1. W₅Bi₁₄O₃₆ (100) surface (C2, no. 5): ML-RPBE adsorption energy of H by RPBE -0.26 eV